Surrogate-model predictions

Fm-3m PrH2(110) on I4/mmm BaO2(001) by ML-predicted r2SCAN+rVV10 (remark: this method failed a lab check: work of separation) => ideal work of separation (W$_{sep}$) 2.73 J/m2
AlSb(110) covered by AlTaO$_4$(010) by ML-predicted r2SCAN+rVV10 => ideal work of separation (W$_{sep}$) 0.47 J/m2
Y$_5$Ge$_3$(10$\bar{1}$0) covered by NbB(001) by ML-predicted r2SCAN+rVV10 => ideal work of separation (W$_{sep}$) 3.27 J/m2
Pm-3m PrHg(111) on Fd-3m Ge(100) by ML-predicted r2SCAN+rVV10 (remark: this method failed a lab check: work of separation) => ideal work of separation (W$_{sep}$) 2.28 J/m2
Ba$_3$SnO(110) covered by SrHg(110) by ML-predicted r2SCAN+rVV10 => ideal work of separation (W$_{sep}$) 0.78 J/m2
TiAl(101)/NiSi(111) by ML-predicted r2SCAN+rVV10 (remark: this method has passed no lab check, and failed one on pairs that react) => separation work 3.42 J/m2
I4/mmm Pa(101) on Fm-3m DyH2(111) by ML-predicted r2SCAN+rVV10 => ideal work of separation (W$_{sep}$) 2.28 J/m2
Ir(111)/Mo-terminated MoB$_2$(0001) by ML-predicted r2SCAN+rVV10 (remark: this method has passed no lab check, and failed one on pairs that react) => separation work 5.53 J/m2
Pb$_2$O$_3$(100) covered by TaC(100) by ML-predicted r2SCAN+rVV10 (remark: this method failed a lab check: work of separation) => ideal work of separation (W$_{sep}$) 1.8 J/m2
Ti(10$\bar{1}$0) covered by NiSb(0001) by ML-predicted r2SCAN+rVV10 => ideal work of separation (W$_{sep}$) 4.57 J/m2
Ti$_2$GaN(0001) covered by TiGe$_2$(111) by ML-predicted r2SCAN+rVV10 => ideal work of separation (W$_{sep}$) 3.8 J/m2
K$_2$Pt(110) covered by NbGa$_3$(112) by ML-predicted r2SCAN+rVV10 (remark: this method failed a lab check: work of separation) => ideal work of separation (W$_{sep}$) 1.38 J/m2